ML estimates for possibly hypothetical materials (not simulated directly).

ML-r2SCAN+rVV10 with HSE06 band edges run on Amm2 La4O4Se3(100) on I4/mmm Ca4As2O(001) finished: VBO (film relative to the substrate) = -1.26 eV
ML-r2SCAN+rVV10 with HSE06 band edges run on KH(100)/CuInSe2(101) heterojunction finished: VBO (film relative to the substrate) = -0.39 eV
ML-r2SCAN+rVV10 with HSE06 band edges run on HgCdTe2(100) [zincblende (110)]/NaLuS2(0001) heterojunction, lattice match 2 finished: VBO (film relative to the substrate) = -0.42 eV
ML-r2SCAN+rVV10 with HSE06 band edges run on Sc2Te3(001)/AlInAs2(100) [zincblende (110)] heterojunction finished: VBO (film relative to the substrate) = 0.52 eV